# Neural-network predictions for known or invented materials (not calculations)

ML-r2SCAN+rVV10 predicts that non-crystalline Te–Ge–Nb–Al–O (25.6 at.% Te, 3.7 at.% Ge, 2.3 at.% Nb, 1.7 at.% Al and 66.8 at.% O) (remark: a learned potential made the glass) has a formation energy E_f of -1.38 eV/atom.